# Values estimated by a neural network for known or invented materials (not first-principles results)

crystal; symmetry; case; theory; remark; result
CuLiO2; No. 166; -; ML-HSE06; -; high-frequency dielectric constant 6.55
PdBi2 contact to single-layer antimonene; -; -; ML-r²SCAN+rVV10; -; Wad (unrelaxed) 0.35 J/m²
amorphous SiO2/HfO2 with an oxide layer of 50% Ba and 50% Po; -; -; ML-r2SCAN; "a learned potential made the glass; this method failed a lab check; the HfO2 is largely crystalline"; gate threshold voltage shift -1.226 V
Cs3Rb6Mg4In3Sn4; No. 6; at T = 300 K; ML-r2SCAN; -; phonon thermal conductivity of the isotopically pure crystal 0.34 W/m·K
Cu2TaO4; No. 37; O vacancy; ML-HSE06; further charges may be stable; transition level ε(+/0) measured from the VBM 0.94 eV
SrAc6Si2Ge9; No. 71; -; ML-r2SCAN; -; estimated energy band gap 0.00 eV
In0.6875Ga0.3125As/GaAs0.6875Sb0.3125 on AlP0.5625Sb0.4375(001); -; -; ML-HSE06 + spin-orbit coupling; this method failed a lab check; band offset VBM(first layer) − VBM(second layer) -0.18 eV
Hf; No. 194; dilute solid solution of aluminum; ML-r2SCAN; -; E_sol relative to the pure solute element -0.63 eV